Within ML-r2SCAN+rVV10, double-layer NbPd2 (remark: this method failed a lab check) is found to have an energy per unit area required to separate the layers of 0.41 J/m2.

Within ML-r2SCAN+rVV10, V2OF8 (space group P2/c) is found to have an average electron effective mass of 19 mₑ.

The (010) surface of Gd2Po4O11 (space group C2/c) was studied in ML-r2SCAN+U+rVV10, where its surface energy per unit area equals 0.8 J/m2.

Within ML-r2SCAN+rVV10, the (001) face of Li2Mg3NpS6 (space group C2/m) (from the bulk band edges) is found to have an ionization potential of 4.8 eV.

Within ML-r²SCAN, the (110) face of YSc2B9C9 (space group F-43m) (from the bulk band edges) is found to have an ionization potential of 4.3 eV.

Within ML-r²SCAN, the (10-10) face of Sr8Ag2N (space group P-3) is found to have a work function φ of 2.6 eV.

Within ML-r2SCAN with HSE06 band edges, CoSn2 on top of BAs(001) (remark: this method failed a lab check) is found to have an n-SBH of 1.4 eV.

The (001) face of AuGaAl2O6 (space group C2/c) was studied in ML-r²SCAN, where its surface energy per unit area equals 1.1 J/m2.

a film of SnO2(100) [P42/mnm] on WSe2(0001) [P63/mmc] was studied in ML-r2SCAN+rVV10 with HSE06 band edges, where its valence band offset of SnO2 with respect to WSe2 equals -3.2 eV.

Within ML-r2SCAN+rVV10 with HSE06 band edges, Immm Na2PtO2(001) on Fm-3m K2SiF6(110) is found to have a valence band offset of Na2PtO2 with respect to K2SiF6 of 6.6 eV.

a film of SrS(100) [Fm-3m] on Bi2Te3(0001) [R-3m] was studied in ML-r2SCAN+rVV10 with HSE06 band edges, where its valence band offset of SrS with respect to Bi2Te3 equals -0.1 eV.

Within ML-r²SCAN, the (10-12) surface of HfYGa4 (space group P6/mmm) is found to have a surface energy per unit area of 1.2 J/m2.

Within ML-r2SCAN with HSE06's shift, silicon strontium aluminum oxide glass (Si0.6Sr0.3Al0.1O1.65) (remark: a learned potential made the glass; this method failed a lab check) is found to have a predicted Tauc-plot optical bandgap of 6.3 eV.

Within ML-r2SCAN+rVV10, Ru(0001) on Mo-ended SrMoO3(001) (cubic perovskite structure) (remark: this method failed a lab check) is found to have a reversible work per unit area to separate the interface into two free surfaces of 2.9 J/m2.

The (120) face of Zr4SiN4 (space group Pmn21) was studied in ML-r²SCAN, where its work function φ equals 3.0 eV.

Within an ML model of a dielectric-dependent hybrid with spin–orbit coupling, BaZrO3/Sr0.5Pb0.5HfO3 on LaInO3(001) (remark: this method failed a lab check) is found to have a valence band offset of BaZrO3 with respect to Sr0.5Pb0.5HfO3 of -1.1 eV.

Within ML-r2SCAN+rVV10, LiMg2In4Ag3S10 (space group I-43m) (at T = 300 K) is found to have a κ_lat without phonon-isotope scattering of 1.3 W/m-K.

Se-Te-Ge-As-Ga glass (20 at.% Te, 12 at.% Ge, 9 at.% As and 9 at.% Ga, balance Se) was studied in ML-r2SCAN+D3 (remark: a learned potential made the glass), where its predicted bandgap without tail states equals 1.4 eV.

The (103) face of Sr3Y2O6 (space group I4/mmm) (from the bulk band edges) was studied in ML-r²SCAN, where its ionization potential equals 3.3 eV.

Na3Zn4InF12 (space group Pmc21) was studied in ML-r2SCAN+rVV10, where its ΔH_f equals -2.7 eV atom⁻¹.

BaLa2PtO5 (space group P4/mbm) was studied in ML-r²SCAN, where its ε_s equals 29.

Within ML-HSE, CsInSnPbO4 (space group P-3m1) is found to have a predicted bandgap energy of 2.1 eV.

Ba2CaSb3 (space group P-3) was studied in ML-r²SCAN, where its effective hole mass equals 1.0 mₑ.

Within ML-r²SCAN, Rb14Hf7U8N30 (space group P2/m) is found to have an average electron effective mass of 4 mₑ.

Within ML-r2SCAN+rVV10, CsK2AgO2 (space group I4/mmm) is found to have an average electron effective mass of 0.8 mₑ.

Within ML-HSE06 with spin–orbit coupling, the ZnS1−xTex (x = 0.5)/AlAs1−xPx (x = 0.4375) heterojunction, coherently strained to (001)-oriented ZnTe (remark: this method failed a lab check) is found to have a valence band offset of ZnS0.5Te0.5 with respect to AlAs0.5625P0.4375 of 0.0 eV.

Ru alloyed with Li (T = 750 K) was studied in ML-r²SCAN, where its grain boundary segregation free energy equals -0.5 eV.

double-layer TiCl2 was studied in ML-r2SCAN+rVV10 (remark: this method failed a lab check), where its energy per unit area required to separate the layers equals 0.20 J/m2.

Within an ML model of a dielectric-dependent hybrid with spin–orbit coupling, the β-Al0.75In0.5Ga0.75O3/β-(AlxGa1−x)2O3 (x = 0.75) heterojunction, coherently strained to (001)-oriented β-Al0.25In0.25Ga1.5O3 (remark: this method failed a lab check) is found to have a valence band offset of β-Al0.75In0.5Ga0.75O3 with respect to β-Al1.5Ga0.5O3 of 0.4 eV.

Within ML-r²SCAN, amorphous ZrO2 covered by crystalline Ta3W, with 4.5 O/nm² at the interface (remark: a learned potential made the glass) is found to have an ideal work of separation with unrelaxed surfaces of 3.6 J/m2.

Bi15Mg32NbO72 (space group P3) was studied in ML-r²SCAN, where its average electron effective mass equals 0.5 mₑ.

Within ML-r²SCAN, ZrSn9O20 (space group C2/m) (at 300 K) is found to have a κ_lat without phonon-isotope scattering of 29 W/m-K.